# Values estimated by a neural network for known or invented materials (not first-principles results)

With ML-r2SCAN, we obtain for Cs2Pb(SO4)2 in R-3m an electron band mass of 1.19 m0.

With ML-r2SCAN+rVV10, we obtain for Ba2NdMnS5 in Cmc21 an electron band mass of 3.3 m0.